Estimated by a model fitted to DFT

ML-HSE06 predicts that N on O's site next to interstitial Fe in polar orthorhombic HfO2 has a binding energy (positive if they attract) (N_O(0) + Fe_i(+2) → N_O–Fe_i(+2)) of 1.38 eV.

ML-predicted HSE06 gives the As_O-Cl_O pair in α-Al2O3 a binding energy (positive if they attract) (As_O(-1) + Cl_O(+1) → As_O–Cl_O(0)) of 0.85 eV.

ML-predicted HSE06 gives Zn occupying one Si site immediately neighbouring one H atom in an interstitial position in 4H-SiC a binding energy (attraction positive) for Zn_Si(-2) + H_i(+1) → Zn_Si–H_i(-1) of 2.33 eV.